Surrogate-model predictions for materials that may not exist (not first-principles results)

Q: What does ML-r2SCAN with HSE06 band edges give for a chromium-for-copper substitution in sulvanite-type copper vanadium selenide (remark: further charges may be stable)?
A: The (+1/0) defect level above the top of the valence band is 0.4 eV.

Q: What does ML-r2SCAN with HSE06's shift give for amorphous Hf51Ta37Al12 oxide (remark: a learned potential made the glass; this method failed a lab check)?
A: The predicted optical band gap Eg from the Tauc plot is 4.9 eV.